Read every value below as a machine-learned estimate of what the stated method would give, not as a calculation or measurement. Some random noise has been added.

What does ML-estimated HSE06 hybrid DFT give for the complex binding energy for neutral pair from neutral constituents (> 0 is attractive) of the Li_Ge–S_Ge center in germanium (Ge)? 2.9 eV.
The ML-estimated HSE06 hybrid DFT data give the E_bind (neutral defects, positive means attraction) for Zr_i–Na_Ge in zinc-blende Si0.5Ge0.5 (F-43m, no. 216, atomically ordered alloy) as about 2.6 eV.
The ML-estimated HSE06 hybrid DFT functional places the association energy (neutral pair from neutral constituents, positive means attraction) for the V_Zn-Ti_i complex in zinc monoselenide at 5.3 eV.
This section concerns Nb(110) bonded to Zr-terminated CaZrO3(010) with 1.2e15 sulfur atoms per square centimetre in between (remark: not checked against measurements), whose relaxed separation work in ML-estimated r2SCAN meta-GGA is about 0.4 J m⁻².
ML-estimated HSE06 hybrid DFT binding energy for neutral defects (positive if bound) for C_O–Ag_i in rutile (TiO2): 2.1 eV.
We report the ML-estimated r²SCAN+rVV10 impurity-modified work of separation for an interface holding boron at 0.36 monolayer coverage between CuPd(110) and YF3(001) (remark: this method failed a lab check: a work of adhesion's change between two substrates) as 0.7 J m⁻².
